formula & space group & theory & static permittivity \\
\hline
Cs4(CN)I3 & R3m & ML-r2SCAN and HSE06 & 5.97 \\